Estimates for ideal, clean interfaces

Task: estimate the estimated r2SCAN+rVV10 result for an α-Ga (100)/antiperovskite Na₃OCl (100) junction (remark: this method failed a lab check: work of separation).
Answer: work of separation per unit area 1.1 J/m^2

Task: estimate the estimated r2SCAN+rVV10 result for a cubic HfRu (110)/orthorhombic BaAg₂ (011) junction.
Answer: work of separation per unit area 1.97 J/m^2

Task: estimate the estimated r2SCAN+rVV10 result for Al₃Sc (111) on top of wolframite-structured ZnWO₄ (010) (remark: this method failed a lab check: a work of adhesion's change between two substrates).
Answer: interface separation energy 1.28 J/m^2

Q: What does estimated r2SCAN+rVV10 give for P63/m AcCl3(10-10) on Immm LiC(112)?
A: The work of separation per unit area is 0.36 J/m^2.

Q: What does estimated r2SCAN+rVV10 give for a kesterite Cu₂ZnSnS₄ (100)/orthorhombic Rb₂S₃ (010) junction?
A: The work of separation per unit area is 0.41 J/m^2.

Q: What does estimated r2SCAN+rVV10 give for a hexagonal Sr (0001)/cubic MgPd (111) junction?
A: The work of separation per unit area is 2.4 J/m^2.

Q: What does estimated r2SCAN+rVV10 give for a hexagonal Ni₃N (112̄1)/marcasite-type CuSe₂ (010) junction?
A: The work of separation per unit area is 1.88 J/m^2.

Task: estimate the estimated r2SCAN+rVV10 result for a L10 NbIr (110)/orthorhombic ZrPtGe (001) junction.
Answer: work of separation per unit area 4.23 J/m^2

Task: estimate the estimated r2SCAN+rVV10 result for an orthorhombic W₂C (101)/hexagonal Ti₂InN (101̄0) junction.
Answer: work of separation per unit area 2.56 J/m^2

Q: What does estimated r2SCAN+rVV10 give for a fcc Pd (111)/tetragonal TaMoN (001) junction?
A: The work of separation per unit area is 2.9 J/m^2.

Task: estimate the estimated r2SCAN+rVV10 result for a fcc Pd (111)/rhombohedral RbYS₂ (101̄4) junction (remark: this method failed a lab check: work of separation).
Answer: work of separation per unit area 1.32 J/m^2

Task: estimate the estimated r2SCAN+rVV10 result for P63/mmc GaS(0001) on Fm-3m Rb2TeCl6(111).
Answer: work of separation per unit area 0.22 J/m^2

Task: estimate the estimated r2SCAN+rVV10 result for a hexagonal Hf (101̄1)/hexagonal Dy (101̄1) junction.
Answer: work of separation per unit area 2.7 J/m^2

Task: estimate the estimated r2SCAN+rVV10 result for a tetragonal FePt (101)/rhombohedral CuRhO₂ (112̄0) junction (remark: this method failed a lab check: work of separation).
Answer: work of separation per unit area 2.39 J/m^2

Q: What does estimated r2SCAN+rVV10 give for an antiperovskite Ti₃AlN (100)/hexagonal SrAg₅ (101̄0) junction?
A: The work of separation per unit area is 2.09 J/m^2.

Task: estimate the estimated r2SCAN+rVV10 result for a rock-salt LiF (100)/tetragonal SrS₂ (001) junction.
Answer: work of separation per unit area 0.2 J/m^2

Q: What does estimated r2SCAN+rVV10 give for a tetragonal Nb₄O₅ (100)/cubic LaH₂ (110) junction?
A: The work of separation per unit area is 2.54 J/m^2.

Task: estimate the estimated r2SCAN+rVV10 result for P63/mmc Ti3SiC2(0001) on P63/mmc Ti2AlN(0001).
Answer: work of separation per unit area 5.98 J/m^2

Task: estimate the estimated r2SCAN+rVV10 result for RuAl(110) on TaN-ended Ta2N(−12−11) (ε-Fe2N structure) (remark: this method has passed no lab check, and failed one on pairs that react).
Answer: interface separation energy 4.39 J/m^2

Task: estimate the estimated r2SCAN+rVV10 result for NiAl(110) on RuO2(100) (rutile structure) (remark: this method has passed no lab check, and failed one on pairs that react).
Answer: interface separation energy 2.86 J/m^2

Q: What does estimated r2SCAN+rVV10 give for a C40 NbGe₂ (101̄1)/C49 ZrSi₂ (021) junction?
A: The work of separation per unit area is 2.62 J/m^2.

Task: estimate the estimated r2SCAN+rVV10 result for a cubic ScAuSn (110)/cubic CdTe (110) junction.
Answer: work of separation per unit area 1.46 J/m^2

Task: estimate the estimated r2SCAN+rVV10 result for a rhombohedral CuFeO₂ (011̄2)/hexagonal InGaO₃ (112̄0) junction.
Answer: work of separation per unit area 1.2 J/m^2

Task: estimate the estimated r2SCAN+rVV10 result for a cubic AuZn (110)/rhombohedral Bi (011̄2) junction.
Answer: work of separation per unit area 1.21 J/m^2